Surrogate-model predictions

[estimated r²SCAN+rVV10] orthorhombic FeB(110)/cubic MnO(100) (remark: this method failed a lab check: work of separation): interfacial work of separation = 1.57 J/m²
[estimated r²SCAN+rVV10] hexagonal Sc₅Si₃(101̄0)/orthorhombic La₃TaO₇(001) (remark: this method failed a lab check: work of separation): interfacial work of separation = 2.14 J/m²
[estimated r²SCAN+rVV10] α-V₃S(110)/MoSi2-type OsAl₂(001) (remark: this method failed a lab check: work of separation): interfacial work of separation = 3.31 J/m²
[estimated r²SCAN+rVV10] cubic Ir(110)/orthorhombic PbBi₂S₄(001) (remark: this method failed a lab check: work of separation): interfacial work of separation = 2.59 J/m²
[estimated r²SCAN+rVV10] α2-Ti₃Al(202̄1)/hexagonal Ho(101̄0): interfacial work of separation = 2.87 J/m²
[estimated r²SCAN+rVV10] C49 ZrSi₂(021)/orthorhombic TiSi(210): interfacial work of separation = 2.55 J/m²
[estimated r²SCAN+rVV10] hexagonal Re(0001)/hexagonal MgB₂(101̄0): interfacial work of separation = 5.06 J/m²
[estimated r²SCAN+rVV10] scheelite-type CaZnF₄(112)/orthorhombic Rb₂S₃(110): interfacial work of separation = 0.54 J/m²
[estimated r²SCAN+rVV10] CsCl-type TbZn(110)/monoclinic TiO(201̄): interfacial work of separation = 2.29 J/m²
[estimated r²SCAN+rVV10] orthorhombic Ta₅B₆(010)/monoclinic HfO₂(111̄) (remark: this method failed a lab check: work of separation): interfacial work of separation = 1.85 J/m²
[estimated r²SCAN+rVV10] tetragonal Hf₂Ge(101)/rhombohedral RbPrSe₂(101̄4) (remark: this method failed a lab check: work of separation): interfacial work of separation = 1.1 J/m²
[estimated r²SCAN+rVV10] Au(111)–TiSi-terminated Ti₅Si₃(101̄1) interface (remark: this method has passed no lab check, and failed one on pairs that react): interfacial work of separation = 3.09 J/m²
[estimated r²SCAN+rVV10] I4/mcm Co2B(110) on Fm-3m LiF(100) (remark: this method failed a lab check: work of separation): interfacial work of separation = 0.61 J/m²
[estimated r²SCAN+rVV10] hexagonal Hf(101̄0)/zircon-type HfSiO₄(110) (remark: this method failed a lab check: work of separation): interfacial work of separation = 1.97 J/m²
[estimated r²SCAN+rVV10] AlB2-type YSi₂(101̄0)/hexagonal LaCu₂(101̄0): interfacial work of separation = 2.78 J/m²
[estimated r²SCAN+rVV10] rhombohedral PdCoO₂(011̄2)/cubic TlBr(110) (remark: this method failed a lab check: work of separation): interfacial work of separation = 0.7 J/m²